Estimated by a model fitted to DFT

the cubic Li(110)/tetragonal CuAl2(110) interface was studied in ML-predicted r²SCAN+rVV10, where its work of separation equals 1.91 J/m². Within ML-predicted r²SCAN+rVV10, Ir(001) on Si3N4(0001) (α-silicon nitride structure) (remark: this method failed its lab check) is found to have a work of separation of 2.31 J/m². Within ML-predicted r²SCAN+rVV10, P63/mmc Ti(0001) on P6222 TaGe2(0001) is found to have a work of separation of 4.87 J/m². the trigonal Nd2O2Se(01-11)/orthorhombic ZnSiN2(100) interface was studied in ML-predicted r²SCAN+rVV10, where its work of separation equals 1.53 J/m². Cr(110) on Si-ended La2SiO5(010) (X1 oxyorthosilicate structure) was studied in ML-predicted r²SCAN+rVV10 (remark: this method failed a lab check: a work of adhesion's change between two substrates), where its work of separation equals 1.16 J/m². Within ML-predicted r²SCAN+rVV10, TiAl(101) bonded to TaN-terminated TaN(11−21) (ε-TaN type) (remark: this method has passed no lab check, and failed one on pairs that react) is found to have a work of separation of 3.24 J/m². Within ML-predicted r²SCAN+rVV10, the hexagonal Ti(10-10)/orthorhombic Cu3Sn(100) interface is found to have a work of separation of 3.44 J/m². I4/mcm Ta2Si(101) on R-3m NaRhO2(10-14) was studied in ML-predicted r²SCAN+rVV10 (remark: this method failed a lab check: work of separation), where its work of separation equals 3.02 J/m². Within ML-predicted r²SCAN+rVV10, the cubic ZrRh3(111)/tetragonal NbGa3(101) interface is found to have a work of separation of 4.05 J/m². Within ML-predicted r²SCAN+rVV10, the cubic VRh3(100)/rhombohedral B6O(01-12) interface (remark: this method failed a lab check: work of separation) is found to have a work of separation of 4.32 J/m². Within ML-predicted r²SCAN+rVV10, Ir(001) on MgF2(100) (rutile structure) (remark: this method failed a lab check: a work of adhesion's change between two substrates) is found to have a work of separation of 0.53 J/m². Within ML-predicted r²SCAN+rVV10, the hexagonal NbN(10-12)/InSe(0001) (P-6m2) interface (remark: this method failed a lab check: work of separation) is found to have a work of separation of 2.03 J/m². Within ML-predicted r²SCAN+rVV10, the cubic RuSe2(100)/trigonal TiS2(0001) interface is found to have a work of separation of 0.37 J/m². Zn(0001) bonded to Si-terminated W5Si3-type W5Si3(110) was studied in ML-predicted r²SCAN+rVV10 (remark: this method has passed no lab check, and failed one on pairs that react), where its work of separation equals 1.78 J/m². I4/mmm TiAl3(001) on I41/a CaZnF4(101) was studied in ML-predicted r²SCAN+rVV10 (remark: this method failed a lab check: work of separation), where its work of separation equals 1.58 J/m². Within ML-predicted r²SCAN+rVV10, Ga(010) bonded to rock salt-type KCl(110) (remark: this method failed a lab check: a work of adhesion's change between two substrates) is found to have a work of separation of 0.37 J/m². Within ML-predicted r²SCAN+rVV10, the hexagonal Zr5Ge3(10-10)/rhombohedral GaF3(10-14) interface (remark: this method failed a lab check: work of separation) is found to have a work of separation of 2.76 J/m². Within ML-predicted r²SCAN+rVV10, Os(0001) bonded to molybdenum disilicide-type MoSi2(101) (remark: this method has passed no lab check, and failed one on pairs that react) is found to have a work of separation of 4.75 J/m². the tetragonal TiAl3(112)/rhombohedral LaCuO3(11-20) interface was studied in ML-predicted r²SCAN+rVV10, where its work of separation equals 4.6 J/m². Within ML-predicted r²SCAN+rVV10, the hexagonal Pd2Si(11-21)/cubic YbPd(111) interface is found to have a work of separation of 2.78 J/m². Within ML-predicted r²SCAN+rVV10, the cubic TmAu(111)/cubic BeS(110) interface (remark: this method failed a lab check: work of separation) is found to have a work of separation of 1.16 J/m². Within ML-predicted r²SCAN+rVV10, Fm-3m Au(111) on R-3m CuCrO2(11-20) (remark: this method failed a lab check: work of separation) is found to have a work of separation of 1.43 J/m². the orthorhombic Au2O3(110)/orthorhombic BaZnF4(010) interface was studied in ML-predicted r²SCAN+rVV10, where its work of separation equals 1.1 J/m². the cubic HfIr3(111)/hexagonal BeO(0001)A interface was studied in ML-predicted r²SCAN+rVV10 (remark: this method failed a lab check: work of separation), where its work of separation equals 2.14 J/m². Within ML-predicted r²SCAN+rVV10, the rhombohedral Bi(0001)/tetragonal La2O2Te(101) interface (remark: this method failed a lab check: work of separation) is found to have a work of separation of 0.4 J/m². Within ML-predicted r²SCAN+rVV10, the cubic Pd(100)/orthorhombic LaInO3(100) interface (remark: this method failed a lab check: work of separation) is found to have a work of separation of 1.75 J/m². P-3m1 PtSe2(0001) on Im-3m Na(111) was studied in ML-predicted r²SCAN+rVV10, where its work of separation equals 1 J/m². Within ML-predicted r²SCAN+rVV10, Fm-3m LaS(100) on Fm-3m KCl(100) (remark: this method failed a lab check: work of separation) is found to have a work of separation of 0.27 J/m². Fd-3m Fe3O4(110) on F-43m ZnTe(110) was studied in ML-predicted r²SCAN+rVV10 (remark: this method failed a lab check: work of separation), where its work of separation equals 0.84 J/m². the hexagonal Ta4AlC3(0001)/monoclinic Ni3Sn4(001) interface was studied in ML-predicted r²SCAN+rVV10, where its work of separation equals 3.52 J/m². Within ML-predicted r²SCAN+rVV10, P6/mmm NbAu2(10-11) on I41/a CaWO4(101) (remark: this method failed a lab check: work of separation) is found to have a work of separation of 1.11 J/m². Within ML-predicted r²SCAN+rVV10, the trigonal MgBr2(0001)/orthorhombic AlInN2(010) [wurtzite (10-10)] interface is found to have a work of separation of 0.34 J/m².